Estimates for ideal, clean interfaces

According to surrogate r2SCAN+rVV10, P-6m2 WC(10-10) on P21/c La2Si2O7(100) (remark: this method failed a lab check: work of separation) has an interfacial work of separation of 0.66 J m⁻².
At the surrogate r2SCAN+rVV10 level, a film of Li (110) on hexagonal Co (0001) shows an interfacial work of separation of 2.15 J m⁻².
According to surrogate r2SCAN+rVV10, a film of Al (111) on InN (0001)A (remark: this method failed a lab check: work of separation) has an interfacial work of separation of 2.6 J m⁻².
According to surrogate r2SCAN+rVV10, a film of TaN (101̄1) (P6̄m2) on PdGa (110) has an interfacial work of separation of 3.33 J m⁻².
At the surrogate r2SCAN+rVV10 level, the TiB (101)/Sr (001) interface (remark: this method has passed no lab check, and failed one on pairs that react) shows an interfacial work of separation of 1.87 J m⁻².
At the surrogate r2SCAN+rVV10 level, a film of ZnF₂ (110) on NdOCl (001) shows an interfacial work of separation of 0.68 J m⁻².
At the surrogate r2SCAN+rVV10 level, a film of CaTe (100) on Y₆WO₁₂ (011̄2) shows an interfacial work of separation of 0.93 J m⁻².
At the surrogate r2SCAN+rVV10 level, a film of Ti₂N (111) on Ni₃Ge (100) shows an interfacial work of separation of 4.99 J m⁻².
At the surrogate r2SCAN+rVV10 level, a film of Cr₂AlC (0001) on Pt₂B (0001) shows an interfacial work of separation of 5.28 J m⁻².
According to surrogate r2SCAN+rVV10, Pm-3m TiRe(110) on Fm-3m SrSe(100) (remark: this method failed a lab check: work of separation) has an interfacial work of separation of 1.42 J m⁻².
According to surrogate r2SCAN+rVV10, I4/mmm TiAl3(001) on Pm-3m LiTl(100) has an interfacial work of separation of 1.82 J m⁻².
At the surrogate r2SCAN+rVV10 level, a film of WN (101̄0) on Pt₂Ge₃ (100) shows an interfacial work of separation of 1.62 J m⁻².
At the surrogate r2SCAN+rVV10 level, a film of PdHg (111) on Nb₅Si₃ (101) shows an interfacial work of separation of 3.34 J m⁻².
At the surrogate r2SCAN+rVV10 level, Cmcm HfGe2(021) on I4/mmm TiH2(101) shows an interfacial work of separation of 1.74 J m⁻².
According to surrogate r2SCAN+rVV10, I4/mcm CuAl2(101) on R-3m KDyS2(10-14) (remark: this method failed a lab check: work of separation) has an interfacial work of separation of 0.9 J m⁻².
According to surrogate r2SCAN+rVV10, a film of In (101) on Pd₁₃Te₃ (111) has an interfacial work of separation of 3.04 J m⁻².